Estimated by a model fitted to DFT

We ran surrogate r2SCAN+rVV10 on a cubic ZrB12(111)/bcc Cs(100) stack and found that its work of separation is 1.2 J/m².
We ran surrogate r2SCAN+rVV10 on a full-Heusler Co2MnAl(100)/bct In(101) stack and found that its work of separation is 2.62 J/m².
When a tetragonal AlInAs2(001) [zincblende (100)]/cubic Mg2Sn(111) stack is calculated with surrogate r2SCAN+rVV10, the work of separation is 1 J/m².
When an orthorhombic VB(010)/cubic RbF(100) stack is calculated with surrogate r2SCAN+rVV10 (remark: this method failed a lab check: work of separation), the work of separation is 0.62 J/m².
We ran surrogate r2SCAN+rVV10 on Pmmn CuTe(001) on P3121 BaZnO2(10-10) (remark: this method failed a lab check: work of separation) and found that its work of separation is 0.35 J/m².
When a NaCl-type NaI(100)/tetragonal BaS3(001) stack is calculated with surrogate r2SCAN+rVV10, the work of separation is 0.21 J/m².
When I4/mmm TiH2(112) on Pm-3m MgPd(110) is calculated with surrogate r2SCAN+rVV10, the work of separation is 2.3 J/m².
We ran surrogate r2SCAN+rVV10 on a rhombohedral AlF3(10-14)/tetragonal CaO2(001) stack and found that its work of separation is 0.49 J/m².
When P-6m2 TaN(10-11) on Fm-3m ThSe(100) is calculated with surrogate r2SCAN+rVV10, the work of separation is 2.16 J/m².
We ran surrogate r2SCAN+rVV10 on a tetragonal KAlF4(001)/tetragonal BaS3(001) stack and found that its work of separation is 0.17 J/m².
We ran surrogate r2SCAN+rVV10 on Pm-3m TbMg(100) on Cmcm YGe3(010) and found that its work of separation is 2.95 J/m².
When an orthorhombic YGe(010)/rhombohedral RbDyS2(11-20) stack is calculated with surrogate r2SCAN+rVV10 (remark: this method failed a lab check: work of separation), the work of separation is 1.15 J/m².
We ran surrogate r2SCAN+rVV10 on a hexagonal ScTe(10-13)/monoclinic Ni3Sn4(001) stack and found that its work of separation is 1.85 J/m².
When a cubic YPd3(100)/cubic TaN(100) stack is calculated with surrogate r2SCAN+rVV10, the work of separation is 2.74 J/m².
When Pm-3m TiRe(100) on C2/m Y2Si2O7(110) is calculated with surrogate r2SCAN+rVV10 (remark: this method failed a lab check: work of separation), the work of separation is 1.51 J/m².
When P4/nmm LaCuOSe(102) on P4/nmm AgLaOS(102) is calculated with surrogate r2SCAN+rVV10, the work of separation is 1.59 J/m².
We ran surrogate r2SCAN+rVV10 on a WC-type ZrTe(10-10)/orthorhombic Sb2Se3(100) stack (remark: this method failed a lab check: work of separation) and found that its work of separation is 0.35 J/m².
We ran surrogate r2SCAN+rVV10 on Ca(111) on OsO2(110) (rutile structure) (remark: this method has passed no lab check, and failed one on pairs that react) and found that its work of separation is 3.81 J/m².
We ran surrogate r2SCAN+rVV10 on a hexagonal YB2(11-20)/cubic ZrIr3(100) stack and found that its work of separation is 5.1 J/m².
When a tetragonal Fe2B(001)/B2 TbZn(110) stack is calculated with surrogate r2SCAN+rVV10, the work of separation is 3.5 J/m².
We ran surrogate r2SCAN+rVV10 on P63/mmc WB2(10-12) on P-6m2 NbN(10-11) and found that its work of separation is 4.45 J/m².
When a trigonal Hf2N2S(01-11)/trigonal BaMg2As2(10-11) stack is calculated with surrogate r2SCAN+rVV10, the work of separation is 0.8 J/m².
When I4/mmm Y2BiO2(103) on Fm-3m La(100) is calculated with surrogate r2SCAN+rVV10, the work of separation is 1.66 J/m².
When a cubic Ge(100)/tetragonal ZnSiAs2(100) stack is calculated with surrogate r2SCAN+rVV10, the work of separation is 1.46 J/m².